- barium palladium germanide (BaPd<sub>2</sub>Ge<sub>3</sub>) [Cmcm]: ML-r²SCAN transverse sound speed 2.02 km/s
- barium radium tin oxide (Ba<sub>4</sub>RaSn<sub>5</sub>O<sub>15</sub>) [P4/mmm]: ML-r²SCAN transverse sound speed 3.68 km/s
- C18H10CuSi4O4 [P-1]: ML-r2SCAN+rVV10 transverse sound speed 2.80 km/s
- gadolinium fluoride (GdF<sub>3</sub>) [Pnma]: ML-r²SCAN transverse sound speed 2.72 km/s
- NdZn<sub>4</sub>Pt intermetallic [F-43m]: ML-r²SCAN transverse sound speed 1.84 km/s
- Mn<sub>2</sub>IrPt intermetallic [Cmmm]: ML-r²SCAN transverse sound speed 2.77 km/s
- Be<sub>2</sub>SbNbO<sub>6</sub> [Cmcm]: ML-r²SCAN transverse sound speed 3.76 km/s
- chromium indium selenide (CrInSe<sub>3</sub>) [R-3]: ML-r2SCAN+rVV10 transverse sound speed 2.15 km/s
- nickel iridium selenide (NiIrSe<sub>3</sub>) [R-3]: ML-r2SCAN+rVV10 transverse sound speed 2.21 km/s
- Pd2Hf5Zn [I4/mmm]: ML-r²SCAN transverse sound speed 1.98 km/s
- CoSbNiO<sub>6</sub> [P4<sub>2</sub>nm]: ML-r2SCAN+U transverse sound speed 4.08 km/s
- rhodium cadmium arsenide (RhCdAs) [F-43m]: ML-r²SCAN transverse sound speed 1.68 km/s
- SrScIn5 [P4/mmm]: ML-r²SCAN transverse sound speed 1.98 km/s
- MoWSc intermetallic [Imma]: ML-r²SCAN transverse sound speed 2.58 km/s
- lanthanum gold oxide (LaAuO<sub>3</sub>) [Pm-3m]: ML-r²SCAN transverse sound speed 2.46 km/s
- Ba2SrCa7Sc2Ga [F-43m]: ML-r²SCAN transverse sound speed 2.02 km/s
- CsBa4Bi3O [I4/mcm]: ML-r2SCAN+rVV10 transverse sound speed 1.62 km/s
- Sr8LaIn3Sb4O24 [Cm]: ML-r²SCAN transverse sound speed 3.40 km/s
- terbium manganese oxide (TbMn<sub>2</sub>O<sub>5</sub>) [Pbam]: ML-r2SCAN+U transverse sound speed 3.70 km/s
- cobalt mercury arsenide (CoHgAs<sub>2</sub>) [Pmn2<sub>1</sub>]: ML-r²SCAN transverse sound speed 1.79 km/s
- MnCoP2 [P21]: ML-r²SCAN transverse sound speed 4.37 km/s
- scandium hafnium antimonide (Sc<sub>6</sub>HfSb<sub>2</sub>) [P-62m]: ML-r²SCAN transverse sound speed 2.85 km/s
- Ag3AuAl4 [I4/mmm]: ML-r²SCAN transverse sound speed 1.68 km/s
- Ba3Sr3Te4P2 [P-62m]: ML-r2SCAN+rVV10 transverse sound speed 2.08 km/s